Surrogate-model predictions for known or invented materials:

At the ML-HSE06+SOC level, the interface of Si0.8125Ge0.0625Sn0.125 with Ge0.5625Si0.4375 grown on Si0.75Ge0.25(001) (remark: this method failed a lab check) shows an E_v(Si0.8125Ge0.0625Sn0.125) - E_v(Si0.4375Ge0.5625) of 0.0 eV.